Estimates, from a fitted model

Columns: ML-estimated modulus of rigidity [GPa]; ML-estimated formation energy [eV/atom]
AlHf6SbC4 is 116 -0.96
LaMg0.6Mn0.4O3.15 is 81 -3.17
RbLiZnNiF6 is 36.1 -2.73
RhSF is 35.6 -1.14
FMg3 (P6_3/mmc, hexagonal) is 26.0 -1.21
Ta2AlN (P6_3/mmc, hexagonal) is 112 -0.77
BaIn4Ru is 29.3 -0.34
KSrF3 is 22.8 -3.69
K0.9Cs0.1CoF3 (Pm-3m) is 36.8 -2.67
Al0.8Ir0.632Co5.688W0.88 is 118 -0.14
BaY2O4 is 63 -3.68
CrNi2O5 is 52 -1.48
TaC0.245Ge0.735 is 89 -0.46
Rb2Er2Ge6N6O7 is 47.2 -1.56
Ti0.4Nb0.6C0.97 is 211 -0.87
CsF5Te is 7.9 -2.48